{"formula": "Sr2BeGe2O7", "sg": "#113", "xc": "ML-r2SCAN shifted to the HSE06 gap", "photon energy hν at the 1 per micron onset of direct absorption [eV]": 5.80}
{"formula": "Sr4PBr5", "sg": "C2/c", "xc": "ML-r2SCAN+rVV10 shifted to the HSE06 gap", "photon energy hν at the 1 per micron onset of direct absorption [eV]": 2.92}
{"formula": "AcOAt", "sg": "P4/nmm", "xc": "ML-r2SCAN shifted to the HSE06 gap with spin–orbit coupling", "photon energy hν at the 1 per micron onset of direct absorption [eV]": 3.63}
{"formula": "CsTlSeF6", "sg": "#189", "xc": "ML-r2SCAN shifted to the HSE06 gap", "photon energy hν at the 1 per micron onset of direct absorption [eV]": 5.48}
{"formula": "NaNpSe2", "sg": "R-3m", "xc": "ML-r2SCAN shifted to the HSE06 gap", "photon energy hν at the 1 per micron onset of direct absorption [eV]": 1.58}
{"formula": "In(SeO3)(OB)", "sg": "#2", "xc": "ML-r2SCAN shifted to the HSE06 gap", "photon energy hν at the 1 per micron onset of direct absorption [eV]": 4.65}
{"formula": "RbSb", "sg": "#14", "xc": "ML-r2SCAN+rVV10 shifted to the HSE06 gap", "photon energy hν at the 1 per micron onset of direct absorption [eV]": 1.33}
{"formula": "CsAtBr2", "sg": "#166", "xc": "ML-r2SCAN+rVV10 shifted to the HSE06 gap", "photon energy hν at the 1 per micron onset of direct absorption [eV]": 3.35}
{"formula": "KTl3Ce2Se6", "sg": "#12", "xc": "ML-r2SCAN+rVV10 shifted to the HSE06 gap", "photon energy hν at the 1 per micron onset of direct absorption [eV]": 1.53}
{"formula": "Zn2MgSc2O6", "sg": "Ima2", "xc": "ML-r2SCAN shifted to the HSE06 gap", "photon energy hν at the 1 per micron onset of direct absorption [eV]": 4.80}
{"formula": "K2HfF6 (potassium hexafluorohafnate)", "sg": "#225", "xc": "ML-r2SCAN+rVV10 shifted to the HSE06 gap", "photon energy hν at the 1 per micron onset of direct absorption [eV]": 9.44}
{"formula": "K2CeTa5S15", "sg": "#127", "xc": "ML-r2SCAN+U shifted to the HSE06 gap", "photon energy hν at the 1 per micron onset of direct absorption [eV]": 1.64}
{"formula": "Rb3MnFe2O8", "sg": "P-3m1", "xc": "ML-r2SCAN+U shifted to the HSE06 gap", "photon energy hν at the 1 per micron onset of direct absorption [eV]": 2.23}
{"formula": "Rb3LaSi2O7", "sg": "#193", "xc": "ML-r2SCAN shifted to the HSE06 gap", "photon energy hν at the 1 per micron onset of direct absorption [eV]": 6.25}
{"formula": "Ba2ZnBiP", "sg": "#11", "xc": "ML-r2SCAN shifted to the HSE06 gap with spin–orbit coupling", "photon energy hν at the 1 per micron onset of direct absorption [eV]": 0.81}
{"formula": "C6H10BaN8O6", "sg": "#2", "xc": "ML-r2SCAN+rVV10 shifted to the HSE06 gap", "photon energy hν at the 1 per micron onset of direct absorption [eV]": 5.17}